Machine-learning estimates, not calculations

When interstitial Cr diffusion in ZrO2 (P21/c) (monoclinic, charge +2) is calculated with ML-r2SCAN, the energy barrier for diffusion (excluding formation) is 2.57 eV.

We ran estimated HSE06 on Fe(i) in the +1 charge state in 4H-SiC and found that its migration energy is 2.39 eV.

When the Pd interstitial in charge state +2 in cuprite Cu2O is calculated with surrogate HSE06, the migration barrier is 0.77 eV.

We ran estimated r2SCAN on Ge hopping via vacancies in ZnS (F-43m) (zinc-blende, on Zn's site, paired with a vacancy of Zn, charge 0) and found that its migration energy is 1.82 eV.

We ran ML-r2SCAN on Ca migration by the vacancy mechanism in TaC (Fm-3m) (rock-salt, on C's site, paired with a vacancy of C) and found that its migration energy is 3.96 eV.

When cobalt migration by the interstitial mechanism in AlN (P63mc) (wurtzite, charge +2) is calculated with ML-r2SCAN, the migration barrier is 1.57 eV.

We ran ML-r2SCAN on interstitial P diffusion in ZnSe (F-43m) (zinc-blende, charge 0) and found that its kinetic barrier to long-range diffusion is 0.76 eV.

We ran estimated HSE06 on As on interstitial sites in the +5 charge state in Al2O3 (θ-phase) and found that its hopping barrier for long-range diffusion is 2.21 eV.

We ran ML-r²SCAN on migration of the vanadium interstitial in rutile tin(IV) oxide (net charge +5) and found that its migration barrier is 0.64 eV.

We ran surrogate HSE06 on iron migration by the vacancy mechanism in GaN (P63mc) (wurtzite, on Ga's site, paired with a vacancy of Ga, charge -2) and found that its migration barrier is 2.3 eV.

When Nb(i)(+3) in wurtzite BeO is calculated with estimated r2SCAN, the migration barrier is 2.25 eV.

We ran ML-HSE06 on Mn on the Cd site paired with a Cd vacancy carrying total charge 0 in CdTe (F-43m) (zinc-blende) and found that its migration energy is 1.34 eV.

When O_Si–V_Si pair in TiSi2 (Fddd) (C54) is calculated with ML-predicted r2SCAN, the migration barrier is 1.05 eV.

When Fe migration by the interstitial mechanism in GeO2 (P42/mnm) (rutile, charge 0) is calculated with surrogate r2SCAN, the rate-limiting migration barrier is 0.45 eV.

When mobile interstitial Pd in charge state +2 in bulk 2H-WS2 is calculated with ML-estimated r2SCAN, the energy barrier for diffusion (excluding formation) is 1.04 eV.

When Cd_Ga + V_Ga complex, q = -4 in GaSb (F-43m) (zinc-blende) is calculated with ML-predicted r2SCAN, the rate-limiting migration barrier is 2 eV.

When interstitial H in fluorite-type NiSi2 is calculated with ML-r2SCAN, the hopping barrier for long-range diffusion is 0.36 eV.

When S interstitial carrying total charge +2 in C (diamond-cubic) is calculated with surrogate HSE06, the diffusion barrier is 4.01 eV.

We ran estimated HSE06 on Ag in interstitial configuration in the 0 charge state in Si (Fd-3m) (diamond-cubic) and found that its long-range migration barrier is 0.38 eV.

When migration of interstitial S in InP (F-43m) (zinc-blende, charge -2) is calculated with ML-r2SCAN, the rate-limiting migration barrier is 1.14 eV.

When S atom at an interstitial site with charge -2 in ZnTe (F-43m) (zinc-blende) is calculated with ML-r2SCAN, the migration barrier is 1.21 eV.

We ran surrogate HSE06 on migration of interstitial Pt in Si3N4 (P63/m) (β-phase, charge +1) and found that its energy barrier for diffusion (excluding formation) is 0.53 eV.

We ran ML-predicted r2SCAN on C_Ta bound to a nearest-neighbour Ta vacancy in Ta (Im-3m) (bcc) and found that its migration barrier is 1.58 eV.

When interstitial vanadium diffusion in anatase TiO2 (I41/amd, no. 141) (2+ charge state) is calculated with estimated r²SCAN, the migration barrier is 1.34 eV.